Surrogate-model predictions

Formula, Symmetry, Case, Method, Remark, Result
monoclinic hafnium dioxide, P2₁/c, I_O–Sr_Hf pair, ML-estimated HSE06 hybrid DFT, -, binding energy (positive if they attract) (between neutral defects) 5.46 eV
sapphire (aluminium oxide), -, Clᵢ–Liᵢ pair, ML-predicted HSE06 hybrid DFT, -, binding energy (positive if they attract) (Fermi level at the conduction band's bottom) 0.59 eV
4H-silicon carbide, -, S_C–S_C pair, ML-estimated HSE06 hybrid DFT, -, binding energy (positive if they attract) (between neutral defects) 0.27 eV
monoclinic zirconium oxide, P2₁/c, P_O–Zn_Zr pair, ML-predicted HSE06 hybrid DFT, -, binding energy (positive if they attract) (P_O(-1) + Zn_Zr(-2) → P_O–Zn_Zr(-3)) 0.26 eV
beta-gallia, C2/m, Sn_Ga–Nᵢ pair, ML-HSE06 hybrid DFT, -, binding energy (positive if they attract) (Sn_Ga(+1) + N_i(+1) → Sn_Ga–N_i(+2)) -0.51 eV
wurtzite AlN, P63mc, La on Al's site next to Sn on Al's site, ML-predicted HSE06 hybrid DFT, -, binding energy (positive if they attract) (La_Al(0) + Sn_Al(-1) → La_Al–Sn_Al(-1)) 0.35 eV
c-silicon, -, Cuᵢ–Naᵢ pair, ML-predicted HSE06 hybrid DFT, -, binding energy (positive if they attract) (Fermi level at the conduction band's bottom) 0.37 eV
α-quartz germanium oxide, -, S_O–Liᵢ pair, ML-HSE06 hybrid DFT, -, binding energy (positive if they attract) (between neutral defects) 0.26 eV
hexagonal gallium(III) nitride, -, Cl_N–Va_N pair, estimated HSE06 hybrid DFT, -, binding energy (positive if they attract) (Fermi level at mid-gap) -0.58 eV
α-quartz SiO2, P3221, Re on Si's site next to interstitial H, ML-HSE06 hybrid DFT, shallow levels aren't counted, transition level below conduction band (+3/+2) 6.77 eV